{"formula": "Al5FeSi2 (aluminum iron silicide)", "sg": "P-6, no. 174", "xc": "ML-r2SCAN meta-GGA", "bulk modulus [GPa]": 111}